Calculated results with some random noise added

silicon, one C atom in an interstitial position immediately neighbouring the Au_Si substitutional defect; approximate HSE06 (remark: Au_Si–C_i(+1) can rearrange into a lower defect; Au_Si–C_i can rearrange into a lower defect); thermodynamic +1/0 level above the valence band: 0.34 eV
monoclinic ZrO2 [P21/c], Ga on Zr's site next to Mg on Zr's site; approximate HSE06 (remark: the host may rearrange around Ga_Zr–Mg_Zr(-1)); E(-1/-3) − E_VBM: 1.9 eV
polar orthorhombic HfO2, Hf vacancy; approximate HSE06 (remark: v_Hf(0) can rearrange into a lower defect; the host may rearrange around v_Hf(0); the host may rearrange around v_Hf(-1); v_Hf can rearrange into a lower defect); 0/-1 level, VBM-referenced: 1.53 eV
θ-Al2O3, vacancy on the aluminum site; approximate HSE06 (remark: the host may rearrange around v_Al(+1)); ε(+1/0) referenced to the valence band edge: 0.99 eV
4H-SiC, B occupying one Si site with an empty Si lattice site as its nearest neighbour; approximate HSE06 (remark: B_Si–v_Si can rearrange into a lower defect); -2/-3 ionization level above the VBM: 2.19 eV